Estimates for ideal, clean interfaces

| crystal | functional | remark | work of separation [J/m²] |
|---|---|---|---|
| Ibam V6Si5(010) on Pnma ScAlO3(100) | estimated r²SCAN+rVV10 | this method failed a lab check: work of separation | 2.06 |
| Al(001) bonded to V-terminated SrVO3(001) | estimated r²SCAN+rVV10 | this method has passed no lab check, and failed one on pairs that react | 1.59 |
| film of YPt2(111) on Ta2Te3(20-1) | estimated r²SCAN+rVV10 | - | 1.34 |
| film of PtSn(10-10) on PdCoO2(01-12) | estimated r²SCAN+rVV10 | - | 1.44 |
| CuZn(110) on SrF2(111) (fluorite structure) | estimated r²SCAN+rVV10 | this method failed a lab check: a work of adhesion's change between two substrates | 0.39 |
| film of TmTl(100) on YPd3(100) | estimated r²SCAN+rVV10 | - | 3.69 |
| R-3m PdCoO2(0001) on I4/mcm Pt3Ge(101) | estimated r²SCAN+rVV10 | - | 4.36 |
| Cmcm NbB(010) on R-3 ZnPdF6(01-12) | estimated r²SCAN+rVV10 | this method failed a lab check: work of separation | 5.92 |
| film of Ni3Si(100) on W5Si3(100) | estimated r²SCAN+rVV10 | - | 4.16 |
| Pnma GaO2H(100) on Fm-3m CsF(100) | estimated r²SCAN+rVV10 | - | 0.29 |
| F-43m AlAs(110) on P63mc InN(11-20) | estimated r²SCAN+rVV10 | - | 1.61 |
| P4/mmm CuAu(101) on P42/mnm GeO2(110) | estimated r²SCAN+rVV10 | this method failed a lab check: work of separation | 0.92 |
| Sr(111) bonded to B-terminated TaB2(0001) | estimated r²SCAN+rVV10 | this method has passed no lab check, and failed one on pairs that react | 2.64 |
| film of LaRhO3(001) on cubic GaN(110) | estimated r²SCAN+rVV10 | - | 2.2 |
| Pm-3m PdCu3(100) on Fd-3m Co3O4(100) | estimated r²SCAN+rVV10 | this method failed a lab check: work of separation | 2.63 |
| film of Ta5N6(0001) on Si(100) | estimated r²SCAN+rVV10 | this method failed a lab check: work of separation | 2.51 |
| Cu(001) bonded to YF3(010) | estimated r²SCAN+rVV10 | this method failed a lab check: a work of adhesion's change between two substrates | 0.43 |
| film of Pt2Si(101) on TaSi2(0001) | estimated r²SCAN+rVV10 | - | 3.49 |
| Ag(111) on TiSi(210) (FeB structure) | estimated r²SCAN+rVV10 | this method has passed no lab check, and failed one on pairs that react | 1.99 |
| film of Nb2B3(111) on CaI2(0001) | estimated r²SCAN+rVV10 | this method failed a lab check: work of separation | 0.38 |
| P21/m TaSe3(10-2) on P42/mnm Ti2N(110) | estimated r²SCAN+rVV10 | - | 3.18 |
| film of TaN(10-11) (P-62m) on Ga2AsP(100) [zincblende (110)] | estimated r²SCAN+rVV10 | this method failed a lab check: work of separation | 1.84 |
| film of Ti5Si3(10-10) on SrF2(110) | estimated r²SCAN+rVV10 | this method failed a lab check: work of separation | 1.42 |
| Y(0001) bonded to C-terminated WC(0001) | estimated r²SCAN+rVV10 | this method has passed no lab check, and failed one on pairs that react | 6.24 |
| film of Au(100) on Ni2B(211) | estimated r²SCAN+rVV10 | - | 3.05 |
| film of BaF2(111) on GaP(110) | estimated r²SCAN+rVV10 | - | 0.63 |
| film of RuO2(100) on KYS2(10-14) | estimated r²SCAN+rVV10 | this method failed a lab check: work of separation | 1.18 |
| film of W2B(211) on ThN(100) | estimated r²SCAN+rVV10 | - | 2.89 |
| film of Co2AlSi2(0001) on HfRu(111) | estimated r²SCAN+rVV10 | - | 4.05 |
| Fm-3m NdTe(100) on P42/mnm TiO2(100) | estimated r²SCAN+rVV10 | this method failed a lab check: work of separation | 1.31 |
| film of Sm2O2S(0001) on MgBr2(0001) | estimated r²SCAN+rVV10 | - | 0.36 |
| film of MgAu(100) on BaSe(100) | estimated r²SCAN+rVV10 | this method failed a lab check: work of separation | 0.78 |